ML estimates for possibly hypothetical materials.

Crystal & Symmetry & Functional & Predicted bandgap energy [eV] \\
\hline
CeCu2In & Fm-3m & ML-hybrid DFT (HSE06) & 0.0 \\
KRb3In3Br6Cl & C2/m & ML-hybrid DFT (HSE06) & 3.4 \\
Hf$_{3}$Sc$_{3}$PaNiGe$_{7}$ & #123 & ML-hybrid DFT (HSE06) & 0.0 \\
brenkite (Ca$_{2}$(CO$_{3}$)F$_{2}$) & - & ML-hybrid DFT (HSE06) & 7.5 \\
Al$_{2}$In$_{2}$Cu$_{3}$Si$_{3}$GeTe & #2 & ML-hybrid DFT (HSE06) & 0.0 \\
C$_{6}$H$_{18}$N$_{2}$O$_{6}$S$_{2}$Na & #15 & ML-hybrid DFT (HSE06) & 6.2 \\
CaTcBr6 & R-3 & ML-hybrid DFT (HSE06) & 2.5 \\
Li2CoSbO4 & Pc & ML-hybrid DFT (HSE06) & 3.0 \\